Task: estimate the ML-r2SCAN result for Na2TaGaAsN5 (P-1) (remark: without LO-TO splitting).
Answer: highest optical phonon frequency at Γ 957 1/cm

Task: estimate the ML-r2SCAN result for calcium zinc arsenide (CaZn$_{2}$As$_{2}$) (P$\bar{3}$m1) (remark: without LO-TO splitting).
Answer: highest optical phonon frequency at Γ 224 1/cm